Output of a DFT surrogate for real and hypothetical materials (not first-principles results).

ML-r2SCAN with HSE06 band edges predicts that the Mg_In defect in ordered In0.75Al0.25P (P-43m) (defect formation energy minimized over growth conditions) (remark: further charges may be stable) has an E_form (EF at midgap) of 0.34 eV.